Surrogate-model predictions for possibly hypothetical materials

Within ML-r2SCAN+rVV10, without spin-orbit coupling, averaged at 300 K, over all directions, RbY2CuS4 (Cmcm) is found to have an average effective mass of holes of 1.1 m0.

Within ML-r2SCAN+U, ZnNi4O5 (Cc) is found to have a hole mass of 2.3 m0.

C12H17IO3 (P21) was studied in ML-r2SCAN+rVV10, where its hole mass equals 10 m0.

Within ML-r2SCAN+rVV10, C2Au6GeCl2P10 (P21/c) is found to have a hole mass of 0.7 m0.

Within ML-r2SCAN+rVV10, As2O5 (Pnma) is found to have a hole mass of 4 m0.

Within ML-r2SCAN+U, La2Gd3Cr5O15 (Cmce) is found to have a hole mass of 5 m0.

Within ML-r2SCAN+rVV10, B11H9N3O (P-1) is found to have a hole mass of 8 m0.

Mg7GaAsTe7 (Pmm2) (carriers: holes) was studied in ML-HSE06 with spin-orbit coupling where it matters, averaged at 300 K, over all directions, where its average effective mass of holes with the HSE06 hybrid functional equals 0.7 m0.

C6K10O (P212121) was studied in ML-r2SCAN+rVV10, where its hole mass equals 7 m0.

CrVF3 (R-3) was studied in ML-DFT (r2SCAN), where its hole mass equals 12 m0.

K7Cu3O8 (P-1) was studied in ML-DFT (r2SCAN), where its hole mass equals 17 m0.

Within ML-r2SCAN+U, Pb2NiF6 (P-3) is found to have a hole mass of 7 m0.

Within ML-DFT (r2SCAN), LaBTeO5 (Pbca) is found to have a hole mass of 5 m0.

Cs3Mg2SnBr9 (P1) was studied in ML-r2SCAN+rVV10, where its hole mass equals 1.5 m0.

Within ML-DFT (r2SCAN), Mg5Sn(CN2)6 (P-3m1) is found to have a hole mass of 2.1 m0.

Rb2PtI2Cl4 (C2/m) was studied in ML-r2SCAN+rVV10, where its hole mass equals 1.6 m0.